Machine-learning estimates, not calculations

crystal  symmetry  system  functional  remark  result
silicon  -  interstitial Na beside a Li interstitial  ML-estimated HSE06  -  equilibrium binding energy at the valence band's top -0.33 eV
cubic Y2O3  Ia-3  Be on Y's site next to S on O's site  ML-HSE06  shallow levels aren't counted  thermodynamic +4/+3 level above the valence band 0.13 eV
ZrSiO4  I41/amd  C_Si-Sr_Zr pair  ML-estimated HSE06  -  binding energy (positive if they attract) (C_Si(0) + Sr_Zr(-1) → C_Si–Sr_Zr(-1)) 1.3 eV
hexagonal GaN  -  Ag on Ga's site next to interstitial Ni  ML-estimated HSE06  -  pair binding energy (Ag_Ga(0) + Ni_i(+2) → Ag_Ga–Ni_i(+2)) 0.84 eV
cubic diamond (C)  -  complex of an extra, interstitial C atom and a N interstitial  ML-HSE06  shallow levels aren't counted  ε(+1/0) above the valence band maximum 1.53 eV
ZnTe  F-43m  complex of substitutional Li on the Zn sublattice and P replacing a Zn atom  surrogate HSE06  -  pair binding energy for a Fermi level at mid-gap 0.5 eV
zinc-blende GaSb  F-43m  single C interstitial and Te substituting for Sb on neighbouring sites  surrogate HSE06  -  binding energy evaluated at the conduction band's bottom 0.94 eV
anatase TiO2  -  As on interstitial sites, q = +1  estimated r2SCAN  -  migration barrier 1.01 eV
argutite (GeO2)  -  As_Ge-Ta_Ge complex  surrogate HSE06  shallow levels aren't counted  ε(+2/0) − E_V 3.01 eV
BeO  -  interstitially diffusing Lu carrying total charge +1, wurtzite  ML-estimated r2SCAN  -  migration barrier 1.49 eV
cubic ZnS  -  nearest-neighbour configuration of Si occupying one S site and the Ag-on-Zn substitution  ML-HSE06  shallow levels aren't counted  +2/+1 level relative to the VBM 0.39 eV
low quartz (SiO2)  -  As on Si's site next to Ba on Si's site  ML-predicted HSE06  shallow levels aren't counted  (+1/0) level measured from the valence band maximum 1.8 eV
InGaZnO4  P2/m  F substituting for O next to Sr at a site normally held by Zn, an ordered alloy  ML-predicted HSE06  -  binding energy, neutral complex from neutral partners 0.28 eV
Si2N2O  Cmc21  nearest-neighbor pair of Y in place of one Si atom and a C atom occupying an O site  ML-estimated HSE06  -  binding energy of the +2 complex 2.4 eV
Hf0.5Zr0.5O2 in hafnia's polar orthorhombic form, with Hf and Zr in alternate (001) planes  -  Si_Zr-C_i complex  ML-predicted HSE06  -  binding energy of the pair in charge state +4 2.11 eV
beta-Si3N4  -  complex of Zn substituting for Si and an extra, interstitial O atom  ML-estimated HSE06  -  pair binding energy at total charge -2 0.36 eV
α-Al2O3  -  substitutional Si on the Al site in the first coordination shell of the Cu_i defect  ML-HSE06  -  binding energy associated with Si_Al(+1) + Cu_i(+1) → Si_Al–Cu_i(+2) -0.18 eV
cuprite Cu2O  -  Al on Cu's site next to interstitial N  ML-predicted HSE06  -  Fermi-level-dependent binding energy at mid-gap 1.69 eV
2H-WSe2  -  B on W's site next to Ga on W's site  ML-HSE06  -  binding energy at E_F = the conduction band's bottom -1.78 eV
HfO2  -  Bi_i carrying total charge 0, monoclinic  ML-predicted HSE06  -  migration barrier 1.93 eV
zinc-blende InP  F-43m  substitutional Ag on the In sublattice next to Y substituting for In  estimated HSE06  -  binding energy with pair and constituents neutral 0.09 eV
3C-SiC  F-43m  one Mn atom in an interstitial position adjacent to a single C atom replacing Si  estimated HSE06  -  pair binding energy (C_Si(0) + Mn_i(+1) → C_Si–Mn_i(+1)) 1.9 eV
LaAlO3  R-3c  Cr migration by the interstitial mechanism, rhombohedral, charge +3  ML-predicted r2SCAN  -  migration energy 2.31 eV
wurtzite AlN  P63mc  substitutional I on the N site in the first coordination shell of the C-on-N substitution  ML-predicted HSE06  -  energy gain upon C_N(+1) + I_N(+2) → C_N–I_N(+3) -0.17 eV